PdPb6WO11 (P21/m)
functional: ML-r2SCAN+rVV10
energy separation ΔE to the next valence band: 0.059 eV

TlAsSe2 (R-3m)
functional: ML-r2SCAN+rVV10
energy separation ΔE to the next valence band: 0.962 eV

Tl4CdV5O15I (P4)
functional: ML-DFT (r2SCAN)
energy separation ΔE to the next valence band: 0.029 eV

CsNaSn2As2 (P3m1)
functional: ML-r2SCAN+rVV10
energy separation ΔE to the next valence band: 0.685 eV

K2Rb6SbAs3Au4 (P-43m)
functional: ML-r2SCAN+rVV10
energy separation ΔE to the next valence band: 0.000 eV

PbPu2Se2O2 (R-3m)
functional: ML-r2SCAN+rVV10
energy separation ΔE to the next valence band: 0.033 eV

Na2Tl2SeS3 (C2)
functional: ML-DFT (r2SCAN)
energy separation ΔE to the next valence band: 0.142 eV

KInSi2S6 (C2/c)
functional: ML-DFT (r2SCAN)
energy separation ΔE to the next valence band: 0.026 eV